* Pd2CuAl (P4/mmm, tetragonal), (110) surface: ML-r2SCAN work function 4.51 eV
* amorphous Ta62B29Si9: ML-r2SCAN (remark: a learned potential made the glass; the modulus is about 15% above a fully relaxed glass's) Young's modulus 241 GPa
* RhTe3 (P-3m1, trigonal): ML-r2SCAN+rVV10 bulk modulus 52 GPa
* FrV2WO9 (P2_1, monoclinic): ML-r2SCAN and HSE06 static dielectric constant 13.4